Estimated by a model fitted to DFT

Within ML-predicted DFT-HSE06, Na on In's site next to a vacancy of In in zinc-blende InP (F-43m) is found to have a complex binding energy for p-type limit, E_F = E_v (positive = bound) of 1.53 eV.
Within ML-predicted DFT-HSE06, a vanadium interstitial defect neighboring a substitutional phosphorus impurity at the carbon site in 4H-CSi (P6_3mc, hexagonal) is found to have a complex binding energy for p-type limit, E_F = E_v (positive = bound) of -1.14 eV.
A nickel interstitial defect neighboring a substitutional arsenic impurity at the silicon site in zinc-blende Si0.5Ge0.5 (an ordered alloy) was studied in estimated DFT-HSE06, where its complex binding energy for neutral pair from neutral constituents (positive = bound) equals 0.08 eV.
Within estimated DFT-HSE06, a substitutional silicon impurity at the nitrogen site neighboring a substitutional manganese impurity at the aluminum site in AlN (remark: shallow levels aren't counted) is found to have a charge-state transition level (0/−) under the CBM of 2.7 eV.
Ca on Ga's site next to interstitial N in wurtzite GaN (P63mc) was studied in ML-estimated DFT-HSE06, where its complex binding energy for neutral pair from neutral constituents (positive = bound) equals 2.41 eV.
Nb on Zn's site next to Ta on Ga's site in InGaZnO4 (P2/m) (an ordered alloy) was studied in estimated DFT-HSE06 (remark: shallow levels aren't counted), where its charge-state transition level (4+/3+) under the CBM equals 0.99 eV.
Within estimated DFT-HSE06, a substitutional magnesium impurity at the beryllium site neighboring a substitutional chlorine impurity at the oxygen site in wurtzite BeO (remark: shallow levels aren't counted) is found to have a charge-state transition level (3+/2+) referenced to the VBM of 0.03 eV.
Within ML-predicted DFT-HSE06, a hydrogen interstitial defect neighboring palladium on a lattice site in Ge is found to have a complex binding energy for (Pd_Ge–H_i)[+] from Pd_Ge[0] + H_i[+] (positive = bound) of 0.95 eV.
A substitutional sodium impurity at the germanium site neighboring a substitutional hafnium impurity at the germanium site in hexagonal GeO2 was studied in ML-predicted DFT-HSE06, where its complex binding energy for neutral pair from neutral constituents (positive = bound) equals 0.99 eV.
Within ML-DFT-HSE06, sulfur on a lattice site neighboring oxygen on a lattice site in Si is found to have a complex binding energy for n-type limit, E_F = E_c (positive = bound) of 2.77 eV.
Within ML-DFT-HSE06, a substitutional silicon impurity at the aluminum site neighboring a substitutional potassium impurity at the aluminum site in alpha-Al2O3 (R-3c, rhombohedral) (remark: shallow levels aren't counted) is found to have a charge-state transition level (0/−) referenced to the VBM of 1.59 eV.
A sodium interstitial defect neighboring a fluorine interstitial defect in α-quartz O2Si (P3_221, trigonal) was studied in ML-DFT-HSE06, where its complex binding energy for (F_i–Na_i)[+] from F_i[0] + Na_i[+] (positive = bound) equals 0.25 eV.
Within estimated DFT-HSE06, a chromium interstitial defect neighboring a substitutional carbon impurity at the oxygen site in MgO is found to have a complex binding energy for (C_O–Cr_i)[5+] from C_O[2+] + Cr_i[3+] (positive = bound) of -0.69 eV.
Diffusion of interstitial molybdenum in tetragonal OSn (P4/nmm, tetragonal) (doubly positive) was studied in ML-estimated DFT-HSE06, where its migration barrier equals 1.13 eV.
Within ML-predicted DFT-HSE06, a substitutional magnesium impurity at the gallium site neighboring a substitutional lithium impurity at the gallium site in CuAu-I ordered In0.5Ga0.5As (P-4m2, tetragonal) (an ordered alloy) is found to have a complex binding energy for p-type limit, E_F = E_v (positive = bound) of 0.18 eV.
Be on B's site next to Zn on B's site in h-BN (P63/mmc) was studied in ML-DFT-HSE06 (remark: shallow levels aren't counted), where its charge-state transition level (+/0) referenced to the VBM equals 0.21 eV.
A substitutional zirconium impurity at the zinc site neighboring a substitutional oxygen impurity at the selenium site in SeZn was studied in ML-predicted DFT-HSE06 (remark: shallow levels aren't counted), where its charge-state transition level (+/0) referenced to the VBM equals 1.8 eV.
Within ML-predicted DFT-HSE06, a substitutional zinc impurity at the titanium site neighboring a substitutional copper impurity at the titanium site in anatase O2Ti is found to have a complex binding energy for (Cu_Ti–Zn_Ti)[−] from Cu_Ti[−] + Zn_Ti[0] (positive = bound) of 0.76 eV.
A substitutional titanium impurity at the gallium site neighboring a substitutional sodium impurity at the gallium site in GaSb was studied in ML-estimated DFT-HSE06, where its complex binding energy for neutral pair from neutral constituents (positive = bound) equals 1.12 eV.
Within surrogate DFT-HSE06, a vanadium interstitial defect neighboring a native oxygen interstitial in monoclinic Ga2O3 (remark: shallow levels aren't counted) is found to have a charge-state transition level (3+/+) referenced to the VBM of 1.71 eV.
Within surrogate DFT-HSE06, Ba on Hf's site next to a vacancy of Hf in HfZrO4 (Pc) (an ordered alloy) is found to have a complex binding energy for (Ba_Hf–Va_Hf)[2−] from Ba_Hf[2−] + Va_Hf[0] (positive = bound) of 1.84 eV.
Ti on Si's site next to interstitial Fe in β-Si3N4 (P63/m) was studied in estimated DFT-HSE06, where its complex binding energy for neutral pair from neutral constituents (positive = bound) equals 0.97 eV.
A vacant nitrogen site neighboring a substitutional selenium impurity at the oxygen site in sinoite (N2OSi2) was studied in estimated DFT-HSE06, where its complex binding energy for (Se_O–Va_N)[+] from Se_O[0] + Va_N[+] (positive = bound) equals 0.91 eV.
An iron interstitial defect neighboring a substitutional tantalum impurity at the zinc site in OZn was studied in estimated DFT-HSE06, where its complex binding energy for (Ta_Zn–Fe_i)[+] from Ta_Zn[+] + Fe_i[0] (positive = bound) equals 0.2 eV.
N migration by the interstitial mechanism in AlAs (F-43m) (zinc-blende, charge -3) was studied in surrogate DFT-HSE06, where its migration barrier equals 1.72 eV.
A hydrogen interstitial defect neighboring a substitutional silver impurity at the lanthanum site in rhombohedral AlLaO3 (R-3c, rhombohedral) was studied in ML-predicted DFT-HSE06, where its complex binding energy for (Ag_La–H_i)[+] from Ag_La[0] + H_i[+] (positive = bound) equals 0.77 eV.
A substitutional phosphorus impurity at the oxygen site neighboring a substitutional barium impurity at the indium site in bixbyite In2O3 was studied in surrogate DFT-HSE06, where its complex binding energy for (Ba_In–P_O)[2+] from Ba_In[−] + P_O[3+] (positive = bound) equals 1.91 eV.
Within surrogate DFT-HSE06, a substitutional scandium impurity at the zirconium site neighboring a substitutional lithium impurity at the zirconium site in baddeleyite (O2Zr) (remark: shallow levels aren't counted) is found to have a charge-state transition level (−/2−) referenced to the VBM of 1.42 eV.
Within estimated DFT-HSE06, a vanadium interstitial defect neighboring a nitrogen interstitial defect in AsGa is found to have a complex binding energy for neutral pair from neutral constituents (positive = bound) of 1.94 eV.
Within ML-DFT-HSE06, a chlorine interstitial defect neighboring a substitutional aluminum impurity at the tungsten site in 2H-S2W is found to have a complex binding energy for (Al_W–Cl_i)[0] from Al_W[−] + Cl_i[+] (positive = bound) of 1.38 eV.
A substitutional yttrium impurity at the molybdenum site neighboring a substitutional phosphorus impurity at the molybdenum site in 2H-MoS2 (P6_3/mmc, hexagonal) was studied in ML-predicted DFT-HSE06 (remark: shallow levels aren't counted), where its charge-state transition level (2−/3−) referenced to the VBM equals 1.17 eV.
N on O's site next to Ti on Y's site in cubic Y2O3 (Ia-3) was studied in estimated DFT-HSE06, where its complex binding energy for (N_O–Ti_Y)[2−] from N_O[−] + Ti_Y[−] (positive = bound) equals 0.08 eV.